# Estimates from a network trained on simulations for known or invented materials (not first-principles results)

SnGaRuO6 (P42nm) was studied in ML-r²SCAN, where its average electron effective mass equals 2.46 m_0.
AgNiCoO₄ (P2/m) was studied in ML-r²SCAN, where its average electron effective mass equals 1.17 m_0.
Within ML-r2SCAN+rVV10, Mg₂Hf₃Se₈ (P2₁3) is found to have an average electron effective mass of 0.81 m_0.
Within ML-r²SCAN, Li₁₅MnTc₃H₅O₂₄ (P3̄) is found to have an average electron effective mass of 10.8 m_0.